ML estimates for real and hypothetical materials (not calculations).

Task: estimate the ML-r2SCAN result for Mg2SrO3 (Fddd, No. 70).
Answer: static dielectric constant κ 17.2

Task: estimate the ML-r²SCAN and PBEsol+U result for Li2Cr2AsS6 (C2/m, No. 12).
Answer: static dielectric constant κ 22.4

Task: estimate the ML-PBE0 result for Mn8Sc15GaO32 (R-3m, No. 166).
Answer: static dielectric constant κ 13.5

Q: What does ML-r²SCANh give for Li2YbGeOS3 (Cm, No. 8)?
A: The static dielectric constant κ is 10.9.

Task: estimate the ML-r²SCAN+U and HSE06 result for BaCd2V2O8 (I41/acd).
Answer: static dielectric constant κ 13.3

Q: What does ML-r²SCAN and r²SCAN+rVV10 give for ordered CoAs0.5P1.5 (P2_1, No. 4)?
A: The static dielectric constant κ is 28.4.

Task: estimate the ML-PBEsol+U result for gamma-Ni2SiO4.
Answer: static dielectric constant κ 8.8

Task: estimate the ML-PBE0 result for HoBO3 (P-62c, No. 190).
Answer: static dielectric constant κ 10.1